C16H15N3O6 (P1), (010) surface, from the bulk band edges by ML-r²SCAN → ionization potential (IP) 5.57 eV
In2SnS3 (P-1), (100) surface, from the bulk band edges by ML-HSE → ionization potential (IP) 4.96 eV
BaMgP2O7 (barium magnesium pyrophosphate) (P21/c, No. 14), (010) slab, from the bulk band edges by ML-r²SCAN → ionization potential (IP) 6.89 eV
C20H24N2O6 (10-1) surface (P-1, No. 2), from the bulk band edges by ML-HSE → ionization potential (IP) 5.87 eV
Mg4Nb2O9 (10-3) surface (P21/c, No. 14), from the bulk band edges by ML-HSE → ionization potential (IP) 8.30 eV
Tm2OSe2 (P21/c), (100) surface, from the bulk band edges by ML-r²SCAN (remark: 4f levels left out) → ionization potential (IP) 5.33 eV
CsCuAuVTe4 (Pna21), (211) surface, from the bulk band edges by ML-r²SCAN → ionization potential (IP) 4.51 eV
C9H11NO3S (001) surface (P21/m, No. 11), from the bulk band edges by ML-r²SCAN → ionization potential (IP) 5.78 eV
Mg6Sb3P (P21/c), (001) surface, from the bulk band edges by ML-r²SCAN+rVV10 → ionization potential (IP) 4.43 eV
K3CuSn4 (110) surface (Pmmn, No. 59), from the bulk band edges by ML-HSE → ionization potential (IP) 2.70 eV
SrGeF6 (Cmme), (201) surface, from the bulk band edges by ML-r²SCAN → ionization potential (IP) 9.85 eV
Ag2CdTiTe2Se2 (100) surface (C2, No. 5), from the bulk band edges by ML-r²SCAN+rVV10 → ionization potential (IP) 5.24 eV